Surrogate-model predictions

Formula; Symmetry; Case; Method; Result
periclase (magnesium oxide); -; vacancy–vacancy complex (V_Mg–V_Mg); ML-estimated hybrid DFT (HSE06); binding energy (positive if they attract) (v_Mg(-2) + v_Mg(-1) → v_Mg–v_Mg(-3)) -0.13 eV
wurtzite aluminum nitride; -; Li–W complex (Li_Al–W_Al); ML-predicted hybrid DFT (HSE06); binding energy (positive if they attract) (Li_Al(-1) + W_Al(+3) → Li_Al–W_Al(+2)) 1.82 eV
beta-Ga2O3; C2/m; As on O's site next to a vacancy of O; ML-hybrid DFT (HSE06); binding energy (positive if they attract) (As_O(-1) + v_O(+2) → As_O–v_O(+1)) 1.81 eV
diamond cubic silicon; -; P–Ni complex (P_Si–Ni_i); ML-hybrid DFT (HSE06); binding energy (positive if they attract) (between neutral defects) -0.07 eV